Rough figures, taken from calculations and perturbed at random

{"formula": "4H-SiC", "sg": "P63mc", "case": "Ga_Si-V_Si complex", "xc": "approximate HSE06", "remark": "Ga_Si–v_Si can rearrange into a lower defect", "transition level above valence band (-2/-3) [eV]": 2.5}
{"formula": "polar orthorhombic HfO2", "case": "nearest-neighbor pair of Ta substituting for Hf and Si substituting for Hf", "xc": "approximate HSE06", "+1/-1 level relative to the VBM [eV]": 5.04}
{"formula": "wurtzite AlN", "sg": "P63mc", "case": "H_i defect with a vacancy on the N sublattice as its nearest neighbour", "xc": "approximate HSE06", "position of the 0/-1 level above the VBM [eV]": 4.74}